1. glassy Si$_{0.57}$Ca$_{0.43}$O$_{1.262}$N$_{0.205}$: ML-r2SCAN+rVV10 (remark: a learned potential made the glass) mass density 2.81 g/cc
2. orthorhombic Rb$_{4}$Pr$_{4}$CdHg$_{3}$Te$_{12}$ (Cmcm): ML-r2SCAN+rVV10 hole effective mass 0.65 m_e